Estimates for ideal, clean interfaces

With estimated r2SCAN+rVV10, we obtain for C2/m As2Te3(201) on I-42d CuGaTe2(110) a work of separation per unit area of 0.26 J/m^2.
Calculations on orthorhombic AlInN₂(010) [wurtzite (10-10)] on top of tetragonal PtS(110) with estimated r2SCAN+rVV10 yield a work of separation per unit area of 1.46 J/m^2.
With estimated r2SCAN+rVV10, we obtain for cubic ZrMo₂(111) on top of hexagonal Mo₂GaC(0001) a work of separation per unit area of 6.33 J/m^2.
With estimated r2SCAN+rVV10, we obtain for fcc Co(110) on top of cubic TiN(100) a work of separation per unit area of 2.66 J/m^2.
Calculations on trigonal CaMg₂Sb₂(0001) on top of trigonal BaMg₂As₂(0001) with estimated r2SCAN+rVV10 yield a work of separation per unit area of 1.56 J/m^2.
With estimated r2SCAN+rVV10, we obtain for tetragonal NbP(001) on top of rock-salt TmN(100) (remark: this method failed a lab check: work of separation) a work of separation per unit area of 4.57 J/m^2.
Calculations on hexagonal Sr(101̄0) on top of L10 NbIr(101) with estimated r2SCAN+rVV10 yield a work of separation per unit area of 2.07 J/m^2.
Calculations on fcc Cu(110) on top of hexagonal CrSi₂(101̄0) with estimated r2SCAN+rVV10 (remark: this method failed a lab check: work of separation) yield a work of separation per unit area of 3.72 J/m^2.
Calculations on orthorhombic TiSi(110) on top of orthorhombic RuP₂(010) with estimated r2SCAN+rVV10 (remark: this method failed a lab check: work of separation) yield a work of separation per unit area of 2.63 J/m^2.
With estimated r2SCAN+rVV10, we obtain for P6/mmm VB2(10-11) on P63/mmc WS2(0001) (remark: this method failed a lab check: work of separation) a work of separation per unit area of 0.42 J/m^2.
Calculations on I4/mmm TiH2(101) on I4/mcm Fe2B(211) with estimated r2SCAN+rVV10 yield a work of separation per unit area of 3.33 J/m^2.
Calculations on cubic K₂O(111) on top of cubic Si(100) with estimated r2SCAN+rVV10 yield a work of separation per unit area of 1.66 J/m^2.